Crystal & Space group & Case & Theory & Remark & Result \\
\hline
Br₃Ca₂MnS₃Tl & No. 2 & - & ML-r²SCAN & - & static k value 12.3 \\
KTe₃W₃ (112̄0) surface & No. 176 & - & ML-r²SCAN+rVV10 & - & work function 3.71 eV \\
As₆IrPd₂ & No. 12 & - & ML-r²SCAN+rVV10 & - & E_form -0.37 eV/atom \\
amorphous Si83Ir17 oxynitride with 18% N & - & - & ML-r²SCAN with HSE06's shift & a learned potential made the glass; this method failed a lab check & estimated Eg (Tauc) 4.43 eV \\
amorphous SiO₂/HfO₂ gate stack with 75% Ge–25% Nb oxide dipole layer & - & - & ML-r²SCAN & a learned potential made the glass; this method failed a lab check; the HfO2 is largely crystalline & gate threshold voltage shift -0.105 V \\
tantalum oxyphosphate & No. 129 & - & ML-HSE06 & - & estimated VBM–CBM gap 5.10 eV \\
TlPd2Se3 & P-3m1 & - & ML-r²SCAN+rVV10 & - & E_form -0.43 eV/atom \\
β-Ga₀.₇₅Al₁.₂₅O₃/β-Ga₂O₃ heterojunction, pseudomorphic on β-Al₁.₅Ga₀.₅O₃(2̄01) & - & - & an ML model of a dielectric-dependent hybrid + SOC & this method failed a lab check & hole barrier from the first layer into the second layer -0.32 eV \\
Cu₃GeO₉Si₂ & No. 5 & at 300 K & ML-r²SCAN+U & - & lattice thermal conductivity without isotope scattering 3.4 W/mK \\
BeNPSi (2 0 1̄) surface & No. 9 & - & ML-r²SCAN & - & surface energy γ 1.92 J m⁻² \\
Cu2Sn2O5 & P1 & - & ML-r²SCAN+rVV10 & - & bare plasma frequency ωpl 0.42 eV \\
amorphous Ge₀.₀₆Sb₀.₁₈Se₀.₁₈S₀.₅₈ & - & - & ML-HSE06 & a learned potential made the glass & estimated bandgap energy with band tails omitted 2.07 eV \\